Surrogate-model predictions

P in interstitial configuration with charge +1 in 4H-SiC was studied in estimated r2SCAN, where its diffusion barrier equals 1.54 eV.

The Sb interstitial with charge -1 in silicon was studied in ML-r2SCAN, where its migration barrier equals 0.9 eV.

Within estimated r2SCAN, Br on interstitial sites with charge -1 in Cu2O (cuprite) is found to have a rate-limiting migration barrier of 0.53 eV.

Within surrogate r2SCAN, In_int carrying total charge +3 in BeO (space group P63mc) (wurtzite) is found to have a kinetic barrier to long-range diffusion of 1.82 eV.

Within ML-HSE06, N(i) in charge state +1 in LiTaO3 (space group R3c) (rhombohedral) is found to have a rate-limiting migration barrier of 1.42 eV.

Ni_Ta bound to a nearest-neighbour Ta vacancy in TaC (space group Fm-3m) (rock-salt) was studied in surrogate r2SCAN, where its kinetic barrier to long-range diffusion equals 4.07 eV.

Interstitial Nb atoms, q = +2 in bixbyite In2O3 was studied in estimated HSE06, where its migration barrier equals 1.88 eV.